Estimates for ideal, clean interfaces

We ran ML-predicted r2SCAN+rVV10 on ZrRu(110) deposited on LaGaO3(001) (remark: this method failed a lab check: work of separation) and found that its work of separation (WoS) is 2.63 J m⁻².
We ran ML-predicted r2SCAN+rVV10 on NiB(010) deposited on ZrSi2(021) and found that its work of separation (WoS) is 2.88 J m⁻².
We ran ML-predicted r2SCAN+rVV10 on Im-3m Fe(110) on Pnma P2O5(100) (remark: this method failed a lab check: work of separation) and found that its work of separation (WoS) is 0.52 J m⁻².
When I-42d CuAlS2(101) on P21 HfZrO4(102) [ferroelectric hafnia (210)] is calculated with ML-predicted r2SCAN+rVV10, the work of separation (WoS) is 1.59 J m⁻².
When Cr2AlC(0001) deposited on Ti5Si3(10-10) is calculated with ML-predicted r2SCAN+rVV10, the work of separation (WoS) is 5.25 J m⁻².
When NdCd(100) deposited on MgAu(111) is calculated with ML-predicted r2SCAN+rVV10, the work of separation (WoS) is 2.57 J m⁻².
We ran ML-predicted r2SCAN+rVV10 on P-3m1 Ta2C(0001) on P63/mmc AuSn(0001) and found that its work of separation (WoS) is 3.52 J m⁻².
When Mg(0001) in contact with ε-TaN-structured TaN(10−11) is calculated with ML-predicted r2SCAN+rVV10 (remark: this method has passed no lab check, and failed one on pairs that react), the interfacial cleavage energy is 2.07 J m⁻².
We ran ML-predicted r2SCAN+rVV10 on Ir(100) deposited on Sc5Si3(10-10) and found that its work of separation (WoS) is 5.57 J m⁻².
We ran ML-predicted r2SCAN+rVV10 on ThN(100) deposited on Be(0001) and found that its work of separation (WoS) is 2.28 J m⁻².
We ran ML-predicted r2SCAN+rVV10 on P4/mbm YB4(001) on I4/m Nb4N5(001) and found that its work of separation (WoS) is 2.76 J m⁻².
When Cd(0001) deposited on cubic TaN(100) is calculated with ML-predicted r2SCAN+rVV10, the work of separation (WoS) is 1.04 J m⁻².
We ran ML-predicted r2SCAN+rVV10 on Be(0001) on BeO(11−20) (wurtzite structure) (remark: this method failed a lab check: a work of adhesion's change between two substrates) and found that its interfacial cleavage energy is 0.57 J m⁻².
When LaInO3(001) deposited on MgB7(010) is calculated with ML-predicted r2SCAN+rVV10, the work of separation (WoS) is 2.89 J m⁻².
When Fm-3m YP(100) on Pm-3m YZn(110) is calculated with ML-predicted r2SCAN+rVV10, the work of separation (WoS) is 1.52 J m⁻².
We ran ML-predicted r2SCAN+rVV10 on P63/mmc MnTe(0001) on I4/mcm TlInSe2(100) and found that its work of separation (WoS) is 0.36 J m⁻².
When Sm2O2S(0001) deposited on RbHoO2(10-11) is calculated with ML-predicted r2SCAN+rVV10, the work of separation (WoS) is 0.56 J m⁻².
When Ti3AlN(110) deposited on β-Co(100) is calculated with ML-predicted r2SCAN+rVV10, the work of separation (WoS) is 4.59 J m⁻².
We ran ML-predicted r2SCAN+rVV10 on Pd3Sn(110) deposited on AlF3(10-14) (remark: this method failed a lab check: work of separation) and found that its work of separation (WoS) is 0.55 J m⁻².
We ran ML-predicted r2SCAN+rVV10 on P4/mmm FePd(101) on Cmcm Y3Ge4(001) and found that its work of separation (WoS) is 2.55 J m⁻².
We ran ML-predicted r2SCAN+rVV10 on Ni2Si(001) deposited on Bi2Te2S(0001) (remark: this method failed a lab check: work of separation) and found that its work of separation (WoS) is 0.98 J m⁻².
When BeF2(10-11) deposited on Na3Sb(0001) is calculated with ML-predicted r2SCAN+rVV10, the work of separation (WoS) is 0.68 J m⁻².
When HfN(100) deposited on Y2C(10-14) is calculated with ML-predicted r2SCAN+rVV10, the work of separation (WoS) is 2.09 J m⁻².
We ran ML-predicted r2SCAN+rVV10 on R-3m B6O(01-12) on I41/amd TiO2(112) and found that its work of separation (WoS) is 2.44 J m⁻².
When Ti(10-11) deposited on Hf(0001) is calculated with ML-predicted r2SCAN+rVV10, the work of separation (WoS) is 4.11 J m⁻².
When Pd(110) deposited on YCuS2(001) is calculated with ML-predicted r2SCAN+rVV10 (remark: this method failed a lab check: work of separation), the work of separation (WoS) is 1.37 J m⁻².
When In(110) deposited on Nb5N6(10-10) is calculated with ML-predicted r2SCAN+rVV10, the work of separation (WoS) is 2.14 J m⁻².
When Au(100) deposited on TaO2(110) is calculated with ML-predicted r2SCAN+rVV10, the work of separation (WoS) is 1.4 J m⁻².
We ran ML-predicted r2SCAN+rVV10 on R-3 La4Ti3O12(0001) on R-3 ZnPdF6(01-12) and found that its work of separation (WoS) is 0.94 J m⁻².
We ran ML-predicted r2SCAN+rVV10 on Sb(0001) in contact with ThO2(111) (remark: this method failed a lab check: a work of adhesion's change between two substrates) and found that its interfacial cleavage energy is 0.32 J m⁻².
We ran ML-predicted r2SCAN+rVV10 on TbMg(100) deposited on Zr(0001) and found that its work of separation (WoS) is 2.65 J m⁻².
We ran ML-predicted r2SCAN+rVV10 on W(110) in contact with TiAl-terminated Ti3AlC(001) (remark: this method has passed no lab check, and failed one on pairs that react) and found that its interfacial cleavage energy is 4.16 J m⁻².